Estimated by a model fitted to DFT

Bi4Se3(0001) [R-3m]/Al(100) [Fm-3m] interface | ML-estimated r²SCAN+rVV10 | work of separation: 0.64 J/m2
Pm-3m ScAl3(100) on P63/mmc MnTe(10-10) | ML-estimated r²SCAN+rVV10 (remark: this method failed a lab check: work of separation) | work of separation: 0.9 J/m2
P63/mmc InGaO3(0001) on Pnnm FeSe2(001) | ML-estimated r²SCAN+rVV10 | work of separation: 1.2 J/m2
Hf5Ge3(10-10) [P63/mcm]/AlInP2(100) [P-4m2] [zincblende (110)] interface | ML-estimated r²SCAN+rVV10 (remark: this method failed a lab check: work of separation) | work of separation: 2.54 J/m2
Al2O3(0001) [R-3c]/MnTe(10-12) [P63/mmc] interface | ML-estimated r²SCAN+rVV10 | work of separation: 0.93 J/m2
YGe(111) [Cmcm]/ScAl3(110) [Pm-3m] interface | ML-estimated r²SCAN+rVV10 | work of separation: 1.85 J/m2
LaRu2(111) [Fd-3m]/Rh(110) [Fm-3m] interface | ML-estimated r²SCAN+rVV10 | work of separation: 3.73 J/m2
AgAlS2(101) [I-42d]/MgAl2O4(100) [Fd-3m] interface | ML-estimated r²SCAN+rVV10 | work of separation: 1.98 J/m2